Machine-learning estimates, not calculations

Within ML-hybrid DFT (HSE06), vanadium in an interstitial position adjacent to Zn on the Si site in 4H-SiC (remark: shallow levels aren't counted) is found to have a transition level below conduction band (+2/+1) of 2.98 eV.

Within ML-estimated HSE06, the S_O-Y_Hf complex in monoclinic HfO2 [P21/c] (remark: shallow levels aren't counted) is found to have a CBM-referenced depth of ε(+1/-1) of 3.4 eV.

A single Na atom replacing Ga and Sc on the Ga sublattice on neighbouring sites in wurtzite GaN [P63mc] was studied in ML-predicted HSE06, where its fixed-charge binding energy (q = -2) equals 0.02 eV.